Machine-learning estimates for real and hypothetical materials (not simulated directly)

At the ML-r²SCAN+rVV10 level, amorphous Sb10Si60S30 (remark: a learned potential made the glass) shows a Young's modulus of 53 GPa.
At the ML-r²SCAN+rVV10 level, orthorhombic tellurium dibromide [Pnma] shows a shear modulus of 7.0 GPa.
According to ML-r²SCAN+rVV10 with HSE06 band edges, monolayer BiOBr on Au(110) (remark: this method failed a lab check) has an electron barrier of -0.28 eV.
At the ML-r²SCAN+rVV10 level, Ir3Si4 (100) on BaHfN2 (001), lattice match 2 (remark: this method failed a lab check) shows a work of separation of 1.86 J/m².
According to ML-r²SCAN+rVV10, Zn(0001) on Si-ended V3Si(111) (A15 structure) (remark: this method failed a lab check) has a work of separation of 2.65 J/m².
According to an ML model of a dielectric-dependent hybrid + SOC, Sr0.5Ca0.5Zr0.75Ti0.25O3/SrZr0.5Sn0.5O3 grown on Sr0.5Pb0.5TiO3(001) (remark: this method failed a lab check) has an electron barrier from the first layer into the second of 1.68 eV.
According to ML-r²SCAN+rVV10, cubic Be1 Mg3 Te4 [P-43m] has a mean electron effective mass of 0.36 electron masses.
At the ML-r²SCAN+rVV10 level, Fm-3m Fe3Al(111) on P63/mmc Ti2AlC(0001) (remark: this method failed a lab check) shows a work of separation of 4.12 J/m².
At the ML-r²SCAN+rVV10 level, Se10H12N4OS [P-1] shows a formation energy of -0.22 eV per atom.
According to ML-HSE, the point defect F_O in orthorhombic F2 O1 Pd1 [Pca21] (remark: further charges may be stable) has a transition level above valence band (+1/0) of 0.84 eV.
At the ML-r²SCAN level, Ag8CdIn6TiS16 [P2/m] shows an electronic permittivity by r2SCAN of 9.9.
At the ML-r²SCAN level, ZrO2 with a largely disordered CdTc metal gate (remark: a learned potential made the glass; this method failed a lab check) shows an effective work function of 3.91 eV.